Surrogate-model predictions

Task: estimate the estimated HSE06 result for Lu on Hf's site next to N on O's site in monoclinic HfO2 (space group P21/c).
Answer: stabilization energy of the pair in Lu_Hf(0) + N_O(+5) → Lu_Hf–N_O(+5) 1.25 eV

Q: What does ML-HSE06 give for the Sc_In substitutional defect as a nearest neighbour of substitutional Sc on the In site in crystalline InGaZnO4, with Ga and Zn ordered in rows?
A: The binding energy at E_F = the conduction band's bottom is 0.06 eV.

Q: What does ML-predicted HSE06 give for the 1NN complex of Fe at a site normally held by Ga with As occupying one Ga site in β-Ga2O3?
A: The complex binding energy with E_F at mid-gap is 0.05 eV.

Task: estimate the ML-predicted HSE06 result for the Si_Zr-Sr_Hf complex in HfZrO4 (space group Pc) (an ordered alloy).
Answer: pair binding energy for a Fermi level at the host's own trapped hole's level 0.28 eV

Q: What does estimated hybrid DFT (HSE06) give for vanadium at a substitutional site paired with Se at a substitutional site in germanium-I?
A: The binding energy (positive if they attract) (Se_Ge(+2) + vanadium_Ge(-1) → Se_Ge–vanadium_Ge(+1)) is 1.3 eV.

Q: What does ML-estimated HSE06 give for the Nb_Zr-Cl_i pair in m-ZrO2?
A: The defect-pair binding energy for Nb_Zr(+1) + Cl_i(+1) → Nb_Zr–Cl_i(+2) is -0.08 eV.

Q: What does ML-HSE06 give for the Cl_Se-Hf_Zn complex in zinc-blende ZnSe?
A: The binding energy (positive if they attract) (Fermi level at the valence band's top) is -0.85 eV.

Q: What does ML-HSE06 give for Ti on Al's site next to interstitial vanadium (V, which isn't a vacancy) in alpha-Al2O3 (space group R-3c)?
A: The binding energy (positive if they attract) (Ti_Al(+1) + vanadium_i(+3) → Ti_Al–vanadium_i(+4)) is -1.24 eV.

Q: What does estimated HSE06 give for Hf on the W site next to a Cu_i interstitial in 2H-WS2 (space group P63/mmc)?
A: The neutral complex dissociation energy is 1.88 eV.

Q: What does ML-HSE06 give for the K_Mo-Nb_Mo complex in 2H-MoS2 (space group P63/mmc)?
A: The complex binding energy for total charge -3 is -0.58 eV.

Task: estimate the ML-predicted HSE06 result for Cl substituting for Te paired with Fe substituting for Zn in zinc-blende ZnTe.
Answer: binding energy (positive if they attract) (between neutral defects) 0.36 eV

Task: estimate the ML-predicted HSE06 result for As substituting for O next to the Mg_Si substitutional defect in α-quartz SiO2 (space group P3221).
Answer: fixed-charge binding energy (q = -2) 0.75 eV